Compound & Space group & Theory & Optical anisotropy Δn in the long-wavelength limit \\
\hline
ZnCaSrTe₃ & P1̄ & ML-r²SCAN shifted to the HSE06 gap & 0.030 \\
Pr₂S₄O₁₅ & P1̄ & ML-r²SCAN shifted to the HSE06 gap & 0.0181 \\
HfRb₂BrI₅ & I4mm & ML-r²SCAN+rVV10 shifted to the HSE06 gap & 0.0181 \\
BaCa2ZnSe4 & Cmcm & ML-r²SCAN shifted to the HSE06 gap & 0.0229 \\